Neural-network predictions for known or invented materials (not calculations).

Formula; Space group; Method; Estimated band gap [eV]
triclinic La2AuS2I; P1, triclinic; ML-HSE06; 1.51
monoclinic Rb2SrCd2S4; C2/m, monoclinic; ML-HSE06; 2.82